Estimates for ideal, clean interfaces

formula  functional  remark  result
orthorhombic CoGe2(110)/B2 PrMg(110) interface  ML-estimated r²SCAN+rVV10  -  ideal work of separation (W_sep) 2.86 J/m2
Fm-3m Au(110) on P63/mmc Os(0001)  ML-estimated r²SCAN+rVV10  -  ideal work of separation (W_sep) 3.27 J/m2
A15 Nb3Au(100)/chalcopyrite CaGeN2(001) interface  ML-estimated r²SCAN+rVV10  this method failed a lab check: work of separation  ideal work of separation (W_sep) 3.94 J/m2
tetragonal Nb3Si2(100)/monoclinic NbAs2(10-1) interface  ML-estimated r²SCAN+rVV10  -  ideal work of separation (W_sep) 2.53 J/m2
body-centered tetragonal In(110)/orthorhombic GeAsSe(001) interface  ML-estimated r²SCAN+rVV10  this method failed a lab check: work of separation  ideal work of separation (W_sep) 0.38 J/m2
P63/mmc Nb2GaC(0001) on Fm-3m LaH2(111)  ML-estimated r²SCAN+rVV10  -  ideal work of separation (W_sep) 2.54 J/m2
R-3m RbDyO2(10-14) on Fm-3m KI(110)  ML-estimated r²SCAN+rVV10  -  ideal work of separation (W_sep) 0.31 J/m2
cubic LaRh2(111)/cubic Laves phase PrPt2(111) interface  ML-estimated r²SCAN+rVV10  -  ideal work of separation (W_sep) 3.82 J/m2
film of Sr(001) on Sr-terminated SrVO3(001)  ML-estimated r²SCAN+rVV10  this method has passed no lab check, and failed one on pairs that react  separation work 0.88 J/m2
fcc Pd(100)/chalcopyrite CuBS2(110) interface  ML-estimated r²SCAN+rVV10  this method failed a lab check: work of separation  ideal work of separation (W_sep) 1.73 J/m2
trigonal Ag2F(01-11)/monoclinic Nb6C5(021) interface  ML-estimated r²SCAN+rVV10  -  ideal work of separation (W_sep) 2.56 J/m2
cubic Ir(110)/rhombohedral SnSb2Te4(0001) interface  ML-estimated r²SCAN+rVV10  this method failed a lab check: work of separation  ideal work of separation (W_sep) 2.39 J/m2
β-NaN3(01-12)/tetragonal SnO2(101) interface  ML-estimated r²SCAN+rVV10  -  ideal work of separation (W_sep) 0.74 J/m2
cubic Ca(110)/bcc V(100) interface  ML-estimated r²SCAN+rVV10  -  ideal work of separation (W_sep) 1.67 J/m2
trigonal ZrS2(0001)/trigonal MgCl2(0001) interface  ML-estimated r²SCAN+rVV10  -  ideal work of separation (W_sep) 0.22 J/m2
Zr(0001) on MoSi2(001) (molybdenum disilicide structure)  ML-estimated r²SCAN+rVV10  this method has passed no lab check, and failed one on pairs that react  separation work 4.22 J/m2
orthorhombic MoO3(100)/cubic CdF2(111) interface  ML-estimated r²SCAN+rVV10  -  ideal work of separation (W_sep) 0.18 J/m2
cubic DyH2(111)/cubic CoSi(110) interface  ML-estimated r²SCAN+rVV10  -  ideal work of separation (W_sep) 2.12 J/m2
orthorhombic GeSe(100)/cubic NaCl(100) interface  ML-estimated r²SCAN+rVV10  -  ideal work of separation (W_sep) 0.24 J/m2
tetragonal Ba3SiO5(001)/cubic Cs2PbCl6(100) interface  ML-estimated r²SCAN+rVV10  -  ideal work of separation (W_sep) 0.42 J/m2
cubic Sc3InN(111)/fcc Cu(110) interface  ML-estimated r²SCAN+rVV10  -  ideal work of separation (W_sep) 3.06 J/m2
orthorhombic Ag3Sn(001)/orthorhombic CsS(101) interface  ML-estimated r²SCAN+rVV10  this method failed a lab check: work of separation  ideal work of separation (W_sep) 0.42 J/m2
C15 HfMo2(111)/monoclinic Nb6C5(11-1) interface  ML-estimated r²SCAN+rVV10  -  ideal work of separation (W_sep) 4.32 J/m2
fluorite-type NiSi2(110)/B2 TiTc(111) interface  ML-estimated r²SCAN+rVV10  -  ideal work of separation (W_sep) 4.49 J/m2
R-3c Ni3C(11-23) on Pnnm RuP2(010)  ML-estimated r²SCAN+rVV10  this method failed a lab check: work of separation  ideal work of separation (W_sep) 3.33 J/m2
cubic LaH2(111)/hexagonal CdS(10-10) interface  ML-estimated r²SCAN+rVV10  this method failed a lab check: work of separation  ideal work of separation (W_sep) 1.29 J/m2
cubic NaBr(100)/orthorhombic MoO3(100) interface  ML-estimated r²SCAN+rVV10  -  ideal work of separation (W_sep) 0.16 J/m2
rhombohedral As(0001)/cubic LaZn(100) interface  ML-estimated r²SCAN+rVV10  -  ideal work of separation (W_sep) 1.91 J/m2
Fm-3m Pb(111) on P6/mmm ThIr5(0001)  ML-estimated r²SCAN+rVV10  -  ideal work of separation (W_sep) 3.05 J/m2
Pm-3n Mo3Ga(111) on Pmmm KAuO2(001)  ML-estimated r²SCAN+rVV10  this method failed a lab check: work of separation  ideal work of separation (W_sep) 0.48 J/m2
Pnma ZrGe(001) on P21212 Pd7Se4(010)  ML-estimated r²SCAN+rVV10  -  ideal work of separation (W_sep) 2.73 J/m2
bcc Li(100)/cubic ZrN(100) interface  ML-estimated r²SCAN+rVV10  -  ideal work of separation (W_sep) 1.5 J/m2